Be15 O16 V1 [Cm, no. 8] by ML-r2SCAN → E_f -2.86 eV per atom